Throughout this document, values are a machine-learned model's estimates of what the named functional would produce, not calculations or measurements. Some random noise has been added.

The pair binding energy (neutral pair from neutral constituents, energy cost of separating the pair) for Mg at a substitutional site neighboring interstitial Ru (Mg$_\text{Si}$–Ru$_\text{i}$) in Si (silicon), according to ML-estimated hybrid DFT (HSE06), is about 2.1 eV.
ML-estimated hybrid DFT (HSE06) | the Li-O pair (Li(i)–O(Ge)) in zinc-blende GeSi (an ordered alloy) | binding energy of the complex (> 0 is attractive) for neutral defects | 1.31 eV
Based on ML-estimated hybrid DFT (HSE06), the binding energy of the complex (> 0 is attractive) for neutral pair from neutral constituents for the Al-Fe pair (Al_Ge–Fe_Si) in zinc blende Si0.5Ge0.5 (#216, ordered alloy) is estimated at 0.53 eV.
With exchange and correlation described by ML-estimated hybrid DFT (HSE06), the E_b (neutral pair from neutral constituents, positive means attraction) for Na at a substitutional site complexed with Ag at an interstitial site (Na(Si)–Ag(i)) in diamond cubic silicon (Fd-3m, cubic) is 3.02 eV.
When the complex formed when the B_i defect joins a vacancy with two C on neighbouring lattice sites in diamond-cubic Ge (Fd-3m) is treated with ML-estimated hybrid DFT (HSE06), the neutral-interstitial binding energy is 5.51 eV.
Checked the ML-estimated hybrid DFT (HSE06) cumulative binding energy for a vacancy with two Al and one Te on neighbouring lattice sites in α-germanium (remark: all defects neutral) and got about 4.0 eV.
The pairing energy (neutral defects, positive = bound) for the (B(Si)–C(Si)) defect complex in zinc-blende SiGe (F-43m, alloy with ordered site occupancy), according to ML-estimated hybrid DFT (HSE06), is -0.29 eV.
In ML-estimated hybrid DFT (HSE06), the binding energy for neutral pair from neutral constituents (isolated defects minus complex) associated with Hf$_{\mathrm{i}}$–Bi$_{\mathrm{Ge}}$ in zinc-blende Si$_{0.5}$Ge$_{0.5}$ (atomically ordered alloy) is 0.54 eV.
Result for the complex formed when an interstitial Mn atom joins a monovacancy with two N substituted in its first shell in diamond-cubic germanium (Fd-3m, no. 227) (remark: all defects neutral), ML-estimated hybrid DFT (HSE06) level, stepwise interstitial binding energy: 2.6 eV.
For Ta on Ge's site next to interstitial Pt in zinc-blende SiGe (F-43m, an ordered alloy), ML-estimated hybrid DFT (HSE06) gives the pairing energy (positive if bound) for neutral pair from neutral constituents as 2.8 eV.
For the Ru interstitial paired with a B substitutional in diamond-cubic Ge, we find the ML-estimated hybrid DFT (HSE06) binding energy (positive if they attract) (between neutral defects) to be about 1.3 eV.
ML-estimated hybrid DFT (HSE06) binding energy (positive if they attract) (between neutral defects) for the Ag_Ge-S_i complex in Ge: 0.7 eV.
Here the total cluster binding energy for the vacancy-dopant cluster Ga3PV in diamond-cubic Ge (Fd-3m) (remark: all defects neutral) is given by ML-estimated hybrid DFT (HSE06) as 2.93 eV.
System: an extra Zr atom between lattice sites trapped by the vacancy-centred Ga3V cluster in diamond-cubic Ge (Fd-3m) (remark: all defects neutral); functional: ML-estimated hybrid DFT (HSE06); incremental interstitial binding energy: 2.4 eV.
The ML-estimated hybrid DFT (HSE06) binding energy (positive means attraction) for neutral defects for a cobalt–copper defect pair (Co_i–Cu_Ge) in Ge is 1.84 eV.
